Output of a DFT surrogate (not calculations):

Within ML-r2SCAN+rVV10, MgRh₂Ag (space group Fm3̄m, no. 225) is found to have a shear modulus of elasticity of 58 GPa.
Within ML-r2SCAN+rVV10, Ca₁₅Ru₄S₆O₆ (space group Fm3̄m, no. 225) is found to have a shear modulus of elasticity of 52 GPa.